Estimates, from a fitted model

Columns: ML-estimated highest phonon frequency [cm-1]; ML-estimated bulk modulus [gigapascals]; ML-estimated Debye temperature [kelvin]; ML-estimated formation enthalpy [eV/atom]
HoV6Se8 (holmium vanadium selenide) 280, 84, 300, -1.07
CaIr3 intermetallic 240, 195, 238, -0.31
Ir0.522Zr0.058Rh0.36Se2 (iridium zirconium rhodium selenide) 270, 114, 246, -0.50
CoCs2F3O4Se 900, 23.3, 192, -1.84
NbGe 310, 171, 417, -0.48
Ti2.1Fe0.9O4 (titanium iron oxide) (Fd-3m) 650, 169, 560, -2.79
IrS6 510, 24.7, 238, -0.24
As2GeCu 260, 75, 267, -0.05
BeClHgSe 630, 30.4, 154, -0.85
Pd3Sb2Se8 260, 28.2, 166, -0.30
SrFe2N2 (strontium iron nitride) 630, 109, 410, -0.60
Hg0.69Cd0.31S (mercury cadmium sulfide) 310, 57, 175, -0.40
C2FFeNdS6 1100, 38.5, 271, -0.95
Rb2LiInCl6 (rubidium lithium indium chloride) 320, 21.7, 208, -1.95
Br3Hg3Sb 200, 19.1, 108, -0.47
Cr0.7Er1.3O3 (chromium erbium oxide) 710, 173, 470, -3.42
CCaFNaO3 1500, 59, 443, -2.63
K2V0.85Ti0.15AgS4 490, 21.9, 202, -1.03
KAuO5 (potassium gold oxide) 960, 24.9, 205, -0.50
KBe2F5 (potassium beryllium fluoride) (P4132) 920, 25.7, 370, -3.48
Gd1.98Pr0.02O3 (gadolinium praseodymium oxide) 590, 132, 367, -3.79
Br4Te 230, 10.4, 113, -0.39
AlGeS 450, 33.8, 296, -0.81
Na2O10Si4Zn 1200, 57, 480, -2.86